Machine-learning estimates, not calculations

According to surrogate HSE, a complex of O replacing As and C replacing As in c-boron monoarsenide has a binding energy (C_As′ + O_As^• ⇌ (C_As-O_As)^×, isolated defects minus complex) of 0.68 eV.
According to estimated HSE, a complex of Zr replacing Si and W replacing Hf in zircon-type hafnium(IV) silicate (remark: shallow levels aren't counted) has a (5-/4-) level relative to the valence band maximum of 7.16 eV.
At the surrogate HSE level, a complex of the Cu interstitial and Se replacing O in bixbyite indium sesquioxide (remark: shallow levels aren't counted) shows a (+/2+) level's depth below the conduction band minimum of 1.2 eV.
According to surrogate HSE, C on Hf's site next to Re on Hf's site in HfO2 in Pca21 has a binding energy (EF at midgap, isolated defects minus complex) of 0.78 eV.
At the ML-HSE level, a complex of the Cu interstitial and Ti replacing Mg in MgO (magnesium monoxide) (remark: shallow levels aren't counted) shows a (0/+) level relative to the valence band maximum of 5.8 eV.
At the surrogate HSE level, B on Ga's site next to Sr on Ga's site in beta-Ga2O3 in C2/m shows a binding energy (B_Ga^• + Sr_Ga^× ⇌ (B_Ga-Sr_Ga)^•, isolated defects minus complex) of 1.17 eV.
At the ML-HSE level, a complex of vanadium on a lattice site and Ag on a lattice site in Si (elemental silicon) shows a binding energy (Ag_Si′ + vanadium_Si^× ⇌ (Ag_Si-vanadium_Si)′, isolated defects minus complex) of 1.47 eV.
According to ML-estimated HSE, a complex of a B monovacancy and Mo replacing B in zinc-blende boron nitride has a binding energy (Mo_B^• + V_B′ ⇌ (Mo_B-V_B)^×, isolated defects minus complex) of 3.98 eV.
At the surrogate HSE level, a complex of the Cu interstitial and Si replacing Zn in cubic zinc(II) sulfide (remark: shallow levels aren't counted) shows a (+/3+) level relative to the valence band maximum of 1.54 eV.
At the ML-HSE level, a complex of Fe replacing W and Br replacing Se in 2H-tungsten(IV) selenide (remark: shallow levels aren't counted) shows a (-/+) level relative to the valence band maximum of 0.61 eV.
At the ML-HSE level, Y on Si's site next to Zn on Si's site in alpha-quartz SiO2 in P3221 (remark: shallow levels aren't counted) shows a (0/+) level relative to the valence band maximum of 1.11 eV.
At the estimated HSE level, Ag migration by the interstitial mechanism in GeO2 in P3121 (α-quartz, charge 0) shows a migration barrier of 0.18 eV.
At the ML-predicted HSE level, a complex of Ti replacing Zr and Re replacing Hf in monoclinic HfZrO4 (hafnium zirconate) in Pc, No. 7 (ordered alloy structure) (remark: shallow levels aren't counted) shows a (2-/-) level relative to the valence band maximum of 4.69 eV.
At the estimated HSE level, La on W's site next to Ti on W's site in 2H-WS2 in P63/mmc shows a binding energy (EF at the CBM, isolated defects minus complex) of -1.3 eV.
According to ML-HSE, a complex of Cl replacing Si and B replacing Si in 4H-carborundum in P6_3mc, No. 186 (remark: shallow levels aren't counted) has a (+/2+) level relative to the valence band maximum of 1.28 eV.
According to ML-predicted HSE, a complex of S replacing O and C replacing O in corundum (aluminium oxide) has a binding energy (C_O′ + S_O^× ⇌ (C_O-S_O)′, isolated defects minus complex) of 0.48 eV.